Estimates from a network trained on simulations for possibly hypothetical materials (not calculations).

ML-r²SCAN predicts that Bi3Cd5O12 [R-3, no. 148] has a shear modulus of 41.5 GPa.